Estimated by a model fitted to DFT

Calculations on migration of the Ta_Si–V_Si pair in TiSi2 in Fddd, #70 (C54) with ML-predicted DFT-r2SCAN yield a migration barrier of 1.68 eV.
Calculations on Li substituting for Al neighboring Hf substituting for Al in theta-Al2O3 with surrogate DFT-HSE06 yield an E_bind (Hf_Al^{+1} + Li_Al^{+1} -> (Hf_Al–Li_Al)^{+2}, positive if bound) of -0.15 eV.
Calculations on Hf on Ga's site next to Sc on Ga's site in wurtzite GaN in P63mc with surrogate DFT-HSE06 yield an E_bind (Hf_Ga^{+1} + Sc_Ga^{0} -> (Hf_Ga–Sc_Ga)^{+1}, positive if bound) of 0.1 eV.
Calculations on interstitial Ni neighboring a Se monovacancy in ZnSe with surrogate DFT-HSE06 yield an E_bind (neutral defects, positive if bound) of 0.79 eV.
Calculations on Li substituting for Ga neighboring B substituting for Ga in β-Ga2O3 with surrogate DFT-HSE06 yield an E_bind (neutral defects, positive if bound) of 0.6 eV.
With ML-DFT-HSE06, we obtain for interstitial Ni neighboring As substituting for Hf in zircon-type HfSiO4 an E_bind (As_Hf^{-3} + Ni_i^{-1} -> (As_Hf–Ni_i)^{-4}, positive if bound) of 1.29 eV.
Calculations on interstitial Ta diffusion in LaAlO3 in R-3c, #167 (rhombohedral, q = +2) with ML-DFT-r2SCAN yield a migration barrier of 1.79 eV.
Calculations on interstitial Cl diffusion in WS2 in P63/mmc, #194 (bulk 2H, q = +1) with ML-DFT-HSE06 yield a migration barrier of 0.66 eV.
With ML-DFT-HSE06, we obtain for Br migration by the vacancy mechanism in ZnTe in F-43m (zinc-blende, on Te's site, paired with a vacancy of Te, charge +3) a migration barrier of 1.43 eV.
Calculations on Sn migration by the interstitial mechanism in WSe2 in P63/mmc (bulk 2H, charge +1) with estimated DFT-r2SCAN yield a migration barrier of 1.32 eV.
Calculations on Cu substituting for B neighboring Cl substituting for N in BN in F-43m, #216 with surrogate DFT-HSE06 yield an E_bind (Cl_N^{+2} + Cu_B^{-2} -> (Cl_N–Cu_B)^{0}, positive if bound) of 3.55 eV.
Calculations on interstitial Br diffusion in C in Fd-3m, #227 (diamond-cubic, q = +3) with ML-estimated DFT-r2SCAN yield a migration barrier of 5.4 eV.
Calculations on interstitial vanadium neighboring a substitutional N impurity in Si with ML-predicted DFT-HSE06 yield an E_bind (N_Si^{-1} + vanadium_i^{+1} -> (N_Si–vanadium_i)^{0}, positive if bound) of 2.27 eV.
Calculations on Cd on Al's site next to P on N's site in wurtzite AlN in P63mc with ML-estimated DFT-HSE06 yield an E_bind (Cd_Al^{+1} + P_N^{+3} -> (Cd_Al–P_N)^{+4}, positive if bound) of 3.14 eV.
With ML-DFT-HSE06, we obtain for a Hf monovacancy neighboring Lu substituting for Hf in ferroelectric orthorhombic HfO2 an E_bind (Lu_Hf^{-1} + V_Hf^{-2} -> (Lu_Hf–V_Hf)^{-3}, positive if bound) of -0.08 eV.
With estimated DFT-HSE06, we obtain for interstitial H neighboring Zn substituting for La in hexagonal La2O3 in P-3m1, #164 an E_bind (Zn_La^{-3} + H_i^{-1} -> (Zn_La–H_i)^{-4}, positive if bound) of 0.01 eV.